Estimated by a model fitted to DFT

tetragonal BaZrN2(001) covered by bcc V(110) was studied in surrogate r²SCAN+rVV10 (remark: this method failed a lab check: work of separation), where its work of separation equals 0.91 J m⁻². Within surrogate r²SCAN+rVV10, Fm-3m Ir(111) on Fm-3m AgBr(100) (remark: this method failed a lab check: work of separation) is found to have a work of separation of 1.45 J m⁻². Within surrogate r²SCAN+rVV10, V(110) on PtSi(011) (MnP structure) (remark: this method has passed no lab check, and failed one on pairs that react) is found to have a work of separation of 3.99 J m⁻². Within surrogate r²SCAN+rVV10, tetragonal CdSnP2(110) covered by D03 Fe3Si(111) (remark: this method failed a lab check: work of separation) is found to have a work of separation of 2.48 J m⁻².